ML-r2SCAN+rVV10 predicts that glassy Ge–Se–S (47 at.% Ge, 9 at.% Se and 44 at.% S) (remark: a learned potential made the glass) has a ΔE_form of -0.17 eV/atom. ML-r2SCAN+rVV10 predicts that glassy Ga–Sb–Se (13 at.% Ga, 47 at.% Sb and 40 at.% Se) (remark: a learned potential made the glass) has a ΔE_form of -0.20 eV/atom. ML-r2SCAN+rVV10 gives amorphous Hf44Si29La23Ni4 oxide (remark: a learned potential made the glass) a ΔE_form of -3.49 eV/atom. ML-r2SCAN+rVV10 predicts that glassy Si0.55La0.45Ox (remark: a learned potential made the glass) has a ΔE_form of -3.39 eV/atom. ML-r2SCAN gives glassy Fe–Ta–B–C (38 at.% Fe, 5 at.% Ta, 50 at.% B and 7 at.% C) (remark: a learned potential made the glass) a ΔE_form of 0.04 eV/atom. ML-r2SCAN+rVV10 predicts that amorphous C54Si27N19 at 2.701 g/cm³ (remark: a learned potential made the glass) has a ΔE_form of 0.04 eV/atom. ML-r2SCAN+rVV10 predicts that amorphous Si50Ga50 oxide (remark: a learned potential made the glass) has a ΔE_form of -2.47 eV/atom. ML-r2SCAN+rVV10 predicts that glassy SiH (atomic ratio Si:H = 95:5, density 2.230 g/cm³) (remark: a learned potential made the glass) has a ΔE_form of 0.27 eV/atom. ML-r2SCAN+rVV10 gives glassy hafnium yttrium oxynitride (Hf0.79Y0.21O1.756N0.092) (remark: a learned potential made the glass) a ΔE_form of -3.67 eV/atom. ML-r2SCAN+rVV10 gives amorphous Si49C24H17N10 at 2.369 g/cm³ (remark: a learned potential made the glass) a ΔE_form of -0.04 eV/atom. ML-r2SCAN+rVV10 predicts that amorphous Ta88Al6Hf6 oxide (remark: a learned potential made the glass) has a ΔE_form of -3.07 eV/atom. ML-r2SCAN+rVV10 predicts that glassy Sn–In–As–S (36 at.% Sn, 13 at.% In, 36 at.% As and 15 at.% S) (remark: a learned potential made the glass) has a ΔE_form of -0.12 eV/atom. ML-r2SCAN+rVV10 gives glassy Si0.56Nb0.21Ti0.16Mg0.07Ox (remark: a learned potential made the glass) a ΔE_form of -2.98 eV/atom. ML-r2SCAN+rVV10 gives glassy Hf–N–H (84 at.% Hf, 11 at.% N and 5 at.% H, density 2.337 g/cm³) (remark: a learned potential made the glass) a ΔE_form of -0.23 eV/atom. ML-r2SCAN+rVV10 predicts that glassy Au–As–Te–S (19 at.% Au, 12 at.% As, 39 at.% Te and 30 at.% S) (remark: a learned potential made the glass) has a ΔE_form of 0.00 eV/atom. ML-r2SCAN+rVV10 gives amorphous In78Ge10Si7Zr5 oxide (remark: a learned potential made the glass) a ΔE_form of -1.98 eV/atom. ML-r2SCAN+rVV10 predicts that glassy zinc silicon oxynitride (Zn0.71Si0.29O0.516N0.516) (remark: a learned potential made the glass) has a ΔE_form of -1.29 eV/atom. ML-r2SCAN predicts that non-crystalline Cu–W–B (86 at.% Cu, 8 at.% W and 6 at.% B) (remark: a learned potential made the glass) has a ΔE_form of 0.20 eV/atom. ML-r2SCAN+rVV10 predicts that amorphous Si16Sb5Te79 (remark: a learned potential made the glass) has a ΔE_form of 0.06 eV/atom. ML-r2SCAN+rVV10 gives glassy Sn0.71Zr0.2Ga0.06In0.03Ox (remark: a learned potential made the glass) a ΔE_form of -2.13 eV/atom. ML-r2SCAN+rVV10 predicts that glassy Ge–Si–Se (13 at.% Ge, 30 at.% Si and 57 at.% Se) (remark: a learned potential made the glass) has a ΔE_form of -0.27 eV/atom. ML-r2SCAN+rVV10 predicts that amorphous Sc75B25 oxynitride with 50% N (remark: a learned potential made the glass) has a ΔE_form of -2.52 eV/atom. ML-r2SCAN+rVV10 predicts that glassy Ti–As (42 at.% Ti and 58 at.% As) (remark: a learned potential made the glass) has a ΔE_form of -0.69 eV/atom. ML-r2SCAN+rVV10 gives glassy Sr0.46Y0.31Si0.23Ox (remark: a learned potential made the glass) a ΔE_form of -3.41 eV/atom. ML-r2SCAN predicts that non-crystalline Co–Ta–Fe–Nb (41 at.% Co, 30 at.% Ta, 23 at.% Fe and 6 at.% Nb) (remark: a learned potential made the glass) has a ΔE_form of 0.07 eV/atom. ML-r2SCAN+rVV10 gives amorphous Si84N9Ca7 oxide (remark: a learned potential made the glass) a ΔE_form of -2.90 eV/atom. ML-r2SCAN predicts that non-crystalline Co–Fe–B (72 at.% Co, 14 at.% Fe and 14 at.% B) (remark: a learned potential made the glass) has a ΔE_form of 0.05 eV/atom. ML-r2SCAN predicts that non-crystalline Ni–Hf–B (51 at.% Ni, 35 at.% Hf and 14 at.% B) (remark: a learned potential made the glass) has a ΔE_form of -0.40 eV/atom. ML-r2SCAN+rVV10 predicts that amorphous As5Se74Te21 (remark: a learned potential made the glass) has a ΔE_form of 0.10 eV/atom. ML-r2SCAN+rVV10 gives glassy Al–N (64 at.% Al and 36 at.% N, density 2.129 g/cm³) (remark: a learned potential made the glass) a ΔE_form of -0.95 eV/atom. ML-r2SCAN+rVV10 gives glassy La–As–Sb–Te (26 at.% La, 7 at.% As, 8 at.% Sb and 59 at.% Te) (remark: a learned potential made the glass) a ΔE_form of -0.82 eV/atom. ML-r2SCAN+rVV10 gives glassy Ca–C–O (18 at.% Ca, 38 at.% C and 44 at.% O, density 1.830 g/cm³) (remark: a learned potential made the glass) a ΔE_form of -1.92 eV/atom.